These calculated values have been blurred a little, so none is exact

We ran approximate HSE06 on Ca on Al's site next to Zr on Al's site in alpha-Al2O3 (R-3c) and found that its transition level below conduction band (+1/0) is 7.28 eV.